# Neural-network predictions for possibly hypothetical materials (not simulated directly)

Formula; Space group; Functional; Result
Si2HgTiTe4; I-42m, tetragonal; ML-HSE06+D3; ε_inf 14
H2PdPt2O4; P-1; ML-HSE06; ε_inf 6.4
BiBa4AsO; I4mm, tetragonal; ML-r2SCAN and r2SCAN+rVV10; ε_inf 8
Sr4BiO13P3; P2_1/m, monoclinic; ML-r²SCAN; ε_inf 3.0
BeAg2SiSe4; Pmn2_1, orthorhombic; ML-HSE06; ε_inf 6.4
Gd2CuSnCl7O; C2/c; ML-HSE06; ε_inf 3.8
PtSrF6; P3_121, trigonal; ML-HSE06; ε_inf 2.3
Ca2HgCdS4; R-3m; ML-r²SCAN; ε_elec from r2SCAN 6.0